| Crystal | Space group | Theory | Formation energy [eV per atom] |
|---|---|---|---|
| Ga3AuIr2 | No. 69 | ML-r²SCAN | -0.30 |
| Pd4Ni39Co9Ta2 | No. 189 | ML-r2SCAN+rVV10 | -0.01 |
| Fe9Ca2Si | No. 38 | ML-r²SCAN | 0.02 |
| ScAl2In | P4/mmm | ML-r²SCAN | -0.40 |
| Mo2Rb2O7 | No. 12 | ML-r²SCAN | -2.23 |
| LaCo2Ge2 | R3m | ML-r²SCAN | -0.44 |
| AlCdAs | No. 62 | ML-r²SCAN | -0.14 |
| C16H12Br2RuN8 | No. 2 | ML-r2SCAN+rVV10 | 0.04 |
| Gd2Lu2UTi2O13 | P1 | ML-r²SCAN | -3.62 |
| Hf4GaGeC2 | P-6m2 | ML-r²SCAN | -0.87 |
| CaSi2Al2Ti5P10 | No. 156 | ML-r²SCAN | -0.92 |
| InLi4O8 | No. 90 | ML-r2SCAN+U | -1.21 |
| Na2KBa2W2O12As | No. 2 | ML-r²SCAN | -2.46 |
| VAlMnO4 | No. 74 | ML-r2SCAN+rVV10 | -2.73 |
| In2As3P3 | R3m | ML-r2SCAN+rVV10 | -0.08 |
| AlMnLa3S7 | No. 173 | ML-r²SCAN | -2.07 |